According to ML-r2SCANh, Cs4ZrCoCuS6 (Imma) has a static dielectric constant of 9.3. At the ML-DFT-r2SCAN level, monoclinic SrCu4SiTeAuS5 (P21) shows a static dielectric constant of 14.3. At the ML-r2SCAN+U and HSE06 level, tetragonal BaAgFeF6 (I-4m2) shows a static dielectric constant of 9.9. According to ML-r2SCAN and r2SCAN+rVV10, monoclinic Hg2ZnSe3 (Cc) has a static dielectric constant of 19.0. At the ML-r2SCAN and HSE06 level, monoclinic Gd2Te4O15 (P21/c) shows a static dielectric constant of 11.8. At the ML-DFT-r2SCAN level, rhombohedral Cd3B2S6 (R3) shows a static dielectric constant of 8.5. At the ML-DFT-r2SCAN level, NaVO3 (P4/mmm) shows a static dielectric constant of 21.3. According to ML-r2SCAN and HSE06, orthorhombic YMgScS4 (Imma) has a static dielectric constant of 12.5. At the ML-DFT-r2SCAN level, tetragonal K7Au3O2 (I4/mmm) shows a static dielectric constant of 12.1. According to ML-r2SCAN+U, with HSE06's ε∞, tetragonal SbScO4 (I41md) has a static dielectric constant of 14.1. At the ML-DFT-r2SCAN level, triclinic Ta8As16Se33O11 (P-1) shows a static dielectric constant of 16.5. At the ML-DFT-r2SCAN level, monoclinic palladium disulfide (C2/c) shows a static dielectric constant of 17.7.